A fitted model's guesses for materials that may not exist

Compound	Functional	Remark	Electron barrier [eV]
1L molybdenum ditelluride contacted by zirconium(0001)	ML-r2SCAN+rVV10 with HSE06 band edges	this method failed a lab check	0.58
1L bismuth telluride contacted by vanadium disulfide	ML-r2SCAN+rVV10 with HSE06 band edges	this method failed a lab check	0.26
1L germanium monosulfide contacted by Td-MoTe2	ML-r2SCAN+rVV10 with HSE06 band edges	this method failed a lab check	1.64
1L tin selenide contacted by niobium diselenide	ML-r2SCAN+rVV10 with HSE06 band edges	this method failed a lab check	1.55
1L indium monoselenide contacted by iridium oxide (110)	ML-r2SCAN+rVV10 with HSE06 band edges	this method failed a lab check	0.96
1L tungsten disulfide contacted by vanadium nitride (100)	ML-r2SCAN+rVV10 with HSE06 band edges	this method failed a lab check	0.30
1L α-In2Se3 (octahedral indium down) contacted by titanium carbide (100)	ML-r2SCAN+rVV10 with HSE06 band edges	this method failed a lab check	-0.37
1L gallium(II) sulfide contacted by platinum(110)	ML-r2SCAN+rVV10 with HSE06 band edges	this method failed a lab check	1.03
1L gallium selenide contacted by gold(110)	ML-r2SCAN+rVV10 with HSE06 band edges	this method failed a lab check	0.81
monolayer BiOBr on As(01-12)	ML-r2SCAN+rVV10 with HSE06 band edges	this method failed a lab check	-0.21
monolayer GeSe on ZrC(100)	ML-r2SCAN+rVV10 with HSE06 band edges	this method failed a lab check	1.08
1L tin monoxide contacted by antimony(01-12)	ML-r2SCAN+rVV10 with HSE06 band edges	this method failed a lab check	1.90
1L h-BN contacted by ruthenium(10-10)	ML-r2SCAN+rVV10 with HSE06 band edges	this method failed a lab check	2.38
1L bismuth oxybromide contacted by dicalcium nitride	ML-r2SCAN+rVV10 with HSE06 band edges	this method failed a lab check	-0.67
1L molybdenum disulfide contacted by indium(101)	ML-r2SCAN+rVV10 with HSE06 band edges	this method failed a lab check	0.24
1L molybdenum ditelluride contacted by lead(100)	ML-r2SCAN+rVV10 with HSE06 band edges	this method failed a lab check	0.47